Surrogate-model predictions

Crystal; Theory; Remark; Interface separation energy [J/m²]
Pmmn Cu3Al(100) on Pm-3m TiTc(100); estimated r2SCAN+rVV10; -; 3.58
cubic CoSi(100) deposited on hexagonal ZrB2(10-11); estimated r2SCAN+rVV10; -; 3.35
Fd-3m LuRh2(110) on Fd-3m Bi2Ir2O7(110); estimated r2SCAN+rVV10; -; 3.91
hexagonal Tb(10-11) deposited on rhombohedral RbLuO2(10-14); estimated r2SCAN+rVV10; this method failed a lab check: work of separation; 1.04
tetragonal NbPd3(101) deposited on cubic AlAs(110); estimated r2SCAN+rVV10; this method failed a lab check: work of separation; 2.69
fluorite-type NiSi2(110) deposited on cubic CoAl(110); estimated r2SCAN+rVV10; -; 4.35
cubic CoAl(110) deposited on orthorhombic CaNb2O4(011); estimated r2SCAN+rVV10; this method failed a lab check: work of separation; 1.99
fluorite ThO2(111) deposited on tetragonal Sr4P2O(001); estimated r2SCAN+rVV10; -; 0.7
cubic Cu3Au(111) deposited on rutile RuO2(101); estimated r2SCAN+rVV10; -; 1.81
rhombohedral Ba2PCl(0001) deposited on trigonal MgCl2(0001); estimated r2SCAN+rVV10; -; 0.16
orthorhombic ZrPtGe(001) deposited on cubic MgSe2(100); estimated r2SCAN+rVV10; this method failed a lab check: work of separation; 1.51
Im-3m Mo(100) on Pnma MgB4(001); estimated r2SCAN+rVV10; this method failed a lab check: work of separation; 4.22
Fm-3m TiC(100) on Pnma CaSc2O4(001); estimated r2SCAN+rVV10; this method failed a lab check: work of separation; 1.56
tetragonal TiAl(110) deposited on fcc Cu(110); estimated r2SCAN+rVV10; -; 3.09
cubic ScB12(100) deposited on orthorhombic PtGe(001); estimated r2SCAN+rVV10; -; 2.35
cubic ZnSe(110) deposited on chalcopyrite MgGeAs2(100); estimated r2SCAN+rVV10; -; 0.37
orthorhombic ZnGeN2(010) deposited on orthorhombic BaSiN2(010); estimated r2SCAN+rVV10; -; 0.66
cubic CoCr2O4(100) deposited on tetragonal BaTiO3(100); estimated r2SCAN+rVV10; -; 2.09
tetragonal ZrAl3(101) deposited on tetragonal Ti5Se4(100); estimated r2SCAN+rVV10; -; 1.28
hexagonal Be(10-10) deposited on fcc Cu(111); estimated r2SCAN+rVV10; -; 3.52
hexagonal NiAs(10-11) deposited on fcc Ag(100); estimated r2SCAN+rVV10; -; 1.98
cubic VN(100) deposited on cubic Ir(100); estimated r2SCAN+rVV10; -; 3.3
P63/mmc Co(10-10) on R-3m Sr3V2O8(0001); estimated r2SCAN+rVV10; this method failed a lab check: work of separation; 0.9
trigonal Hf2N2S(0001) deposited on rock-salt KF(100); estimated r2SCAN+rVV10; -; 0.51